Machine-learning estimates, not calculations

With ML-r²SCAN+rVV10, we obtain for R32 Ni3S2(10-11) on Fm-3m Li3Sb(100) (remark: this method failed a lab check: work of separation) an interface separation energy of 1.11 J/m^2.

With ML-r²SCAN+rVV10, we obtain for P6/mmm SrPd5(0001) on a P63/mmc MoS2(0001) substrate (remark: this method failed a lab check: work of separation) an interface separation energy of 1.59 J/m^2.